Output of a DFT surrogate for known or invented materials:

Hf3Ta3Sn10Ge2(01-12) surface (R-3m) by ML-r²SCAN => surface energy σ 1.1 J/m²
Zr3Ir3SiGa2(30-31) surface (P-62m) by ML-r²SCAN => surface energy σ 2.1 J/m²